Surrogate-model predictions for real and hypothetical materials (not calculations).

## RhAg6Zr17 in P-62m
ML-r²SCAN results
ΔH_f: -0.10 eV atom⁻¹

## triclinic Al1 Cu1 O3 Ru1 in P-1, #2
ML-r²SCAN+U results
ΔH_f: -1.79 eV atom⁻¹

## monoclinic Sb1 Sr2 Te4 in P21/m, #11
ML-r²SCAN+rVV10 results
ΔH_f: -1.14 eV atom⁻¹

## HgCd2Se3 in Fdd2
ML-HSE06 results
ΔH_f: -0.60 eV atom⁻¹

## tetragonal Al5 Ge4 Si1 V4 Zr4 in P4/mmm, #123
ML-r²SCAN results
ΔH_f: -0.58 eV atom⁻¹

## tetragonal Co7 Ga6 Mo3 in P-4m2, #115
ML-r²SCAN results
ΔH_f: -0.09 eV atom⁻¹

## monoclinic Ge1 Np4 S4 in C2/m, #12
ML-r²SCAN+rVV10 results
ΔH_f: -1.77 eV atom⁻¹

## triclinic Ba1 Pt1 Te3 Zn1 in P1, #1
ML-r²SCAN results
ΔH_f: -0.95 eV atom⁻¹